Estimated by a model fitted to DFT

## 3C-silicon carbide, C-vacancy-assisted migration of C-site Ca, q = -2
ML-predicted r2SCAN meta-GGA results
migration barrier: 4.61 eV